Estimated by a model fitted to DFT

Formula, Space group, Case, Functional, Remark, Trap level Et − Ev (−4/−5) [eV]
HfO2, Pca21, In on Hf's site next to Ta on Hf's site, ML-estimated DFT-HSE06, shallow levels aren't counted, 5.66